Estimates, from a fitted model

At ambient conditions the ML-estimated high-frequency permittivity of BaEu₂O₈Ru₂ is 8.1. At ambient conditions the ML-estimated lattice thermal conductivity of Ce0.91Fe4Sb11.3715P0.5985 is 1.4 W/mK. At ambient conditions the ML-estimated elastic constant C11 of Co₀.₉₂Mg₀.₀₈F₃ is 78 GPa. At ambient conditions the ML-estimated static dielectric constant of Ce₀.₄₅O₃Sm₀.₅₅Tm is 21.